a P6/mmm YSi$_{2}$ (11$\bar{2}$0)/R$\bar{3}$m RbTbS$_{2}$ (0001) junction was studied in ML-r2SCAN+rVV10 (remark: this method failed a lab check), where its work of separation W$_{sep}$ equals 0.2 J/m2.
a Cmce CoGe$_{2}$ (201)/Cmcm CaPtO$_{3}$ (110) junction was studied in ML-r2SCAN+rVV10 (remark: this method failed a lab check), where its work of separation W$_{sep}$ equals 2.6 J/m2.
a P$\bar{4}$m2 Ga$_{2}$AsP (100) [zincblende (110)]/R3m Sb$_{2}$TeSe$_{2}$ (0001) junction was studied in ML-r2SCAN+rVV10 (remark: this method failed a lab check), where its work of separation W$_{sep}$ equals 0.3 J/m2.
a Cmce Bi$_{2}$TeO$_{6}$ (010)/I$\bar{4}$2m NiSi$_{3}$P$_{4}$ (102) junction was studied in ML-r2SCAN+rVV10 (remark: this method failed a lab check), where its work of separation W$_{sep}$ equals 2.4 J/m2.
a P6$_{3}$mc AlN (10$\bar{1}$0)/P4/mmm TiAl (110) junction was studied in ML-r2SCAN+rVV10 (remark: this method failed a lab check), where its work of separation W$_{sep}$ equals 2.4 J/m2.
a Cmcm ZrSi$_{2}$ (010)/Pnnm PtO$_{2}$ (010) junction was studied in ML-r2SCAN+rVV10 (remark: this method failed a lab check), where its work of separation W$_{sep}$ equals 5.5 J/m2.
a P$\bar{3}$m1 CaZn$_{2}$As$_{2}$ (10$\bar{1}$1)/I$\bar{4}$2d CuAlSe$_{2}$ (110) junction was studied in ML-r2SCAN+rVV10 (remark: this method failed a lab check), where its work of separation W$_{sep}$ equals 0.5 J/m2.
Within ML-r2SCAN+rVV10, a Fm$\bar{3}$m Pt (100)/Fm$\bar{3}$m MnS (100) junction (remark: this method failed a lab check) is found to have a work of separation W$_{sep}$ of 2.2 J/m2.
a P$\bar{1}$ Te$_{3}$SeO$_{8}$ (001)/F$\bar{4}$3m YPtSb (110) junction was studied in ML-r2SCAN+rVV10 (remark: this method failed a lab check), where its work of separation W$_{sep}$ equals 0.9 J/m2.
an I$\bar{4}$2d AgAlS$_{2}$ (101)/F$\bar{4}$3m YNiSb (100) junction was studied in ML-r2SCAN+rVV10 (remark: this method failed a lab check), where its work of separation W$_{sep}$ equals 1.4 J/m2.
P4/mbm Mo3B2(100) on P4/mmm MnGa(001) was studied in ML-r2SCAN+rVV10 (remark: this method failed a lab check), where its work of separation W$_{sep}$ equals 4.5 J/m2.
Within ML-r2SCAN+rVV10, Pnma TlAgTe(100) on Cmcm MgTi2O5(001) (remark: this method failed a lab check) is found to have a work of separation W$_{sep}$ of 0.5 J/m2.
Within ML-r2SCAN+rVV10, a P6$_{3}$/mmc Sr (10$\bar{1}$0)/I4$_{1}$/amd ZrSiO$_{4}$ (110) junction (remark: this method failed a lab check) is found to have a work of separation W$_{sep}$ of 1.0 J/m2.
a Fdd2 Y$_{3}$Ge$_{5}$ (010)/Pm$\bar{3}$m SrMg (110) junction was studied in ML-r2SCAN+rVV10 (remark: this method failed a lab check), where its work of separation W$_{sep}$ equals 1.6 J/m2.
Within ML-r2SCAN+rVV10, a Pnma LaInO$_{3}$ (110)/Pnma TiSi (001) junction, lattice match 2 (remark: this method failed a lab check) is found to have a work of separation W$_{sep}$ of 2.2 J/m2.
a C2/m MnPS$_{3}$ (001)/Fm$\bar{3}$m PbSe (100) junction was studied in ML-r2SCAN+rVV10 (remark: this method failed a lab check), where its work of separation W$_{sep}$ equals 0.3 J/m2.